* junction between MgS0.5Se0.4375Te0.0625 and Ga0.1875Al0.8125As, pseudomorphic on GaP(001): ML-HSE06 with spin–orbit coupling (remark: this method failed a lab check) hole barrier from the first layer into the second -1.23 eV